Calculated results with some random noise added

Calculations on the Sc_Mg-V_Mg associate in rock salt magnesium oxide with approximate HSE yield a transition level ε(2+/+) measured from the VBM of -0.1 eV.